Surrogate-model predictions

## cubic SrTl (110) on top of orthorhombic BaZnF4 (010)
ML-r2SCAN+rVV10 results
remark: this method failed a lab check: work of separation
work per unit area to separate the interface into two free surfaces: 0.87 J m⁻²

## Pm-3m PrHg(110) on R-3m Sb(0001)
ML-r2SCAN+rVV10 results
work per unit area to separate the interface into two free surfaces: 1.27 J m⁻²

## body-centered tetragonal In (001) on top of hexagonal LaZn5 (0001)
ML-r2SCAN+rVV10 results
work per unit area to separate the interface into two free surfaces: 1.79 J m⁻²

## hexagonal Sr (10-11) on top of trigonal TiTe2 (0001)
ML-r2SCAN+rVV10 results
work per unit area to separate the interface into two free surfaces: 1.48 J m⁻²